Compound  Symmetry  Functional  Reflectance (633 nm) [%]
Ta4CTe5  C2/m, no. 12  ML-DFT-r2SCAN  43.0
K5CeO4  Cmmm, no. 65  ML-r2SCAN+rVV10  5.9
Ti63Bi  Fmm2, no. 42  ML-DFT-r2SCAN  58.0
ordered BaMg0.8Zn0.2  P4/mmm, no. 123  ML-DFT-r2SCAN  48.9
CaLa2N3  Immm  ML-DFT-r2SCAN  22.9
YHfRh4Al2  P-6m2, no. 187  ML-DFT-r2SCAN  54.9
LaTi2Al3  Cmcm, no. 63  ML-DFT-r2SCAN  55.1
SrPd2MgSi  P4/nmm, no. 129  ML-DFT-r2SCAN  65.2
MnSnSb  Fmmm  ML-DFT-r2SCAN  67.1
W2CuIn  I-42d  ML-DFT-r2SCAN  53.5
Sn5As4S  I4/mmm, no. 139  ML-DFT-r2SCAN  68.5
LaYBa2Si2  P-3m1, no. 164  ML-DFT-r2SCAN  43.2
Y4GaSSe2  P2/m, no. 10  ML-r2SCAN+rVV10  38.5
Y2Pt4BAl3  P-4m2, no. 115  ML-DFT-r2SCAN  59.3
Hf5Te2P2  C2/m, no. 12  ML-r2SCAN+rVV10  47.1
Eu3Te2F4  I4/mmm, no. 139  ML-DFT-r2SCAN  12.1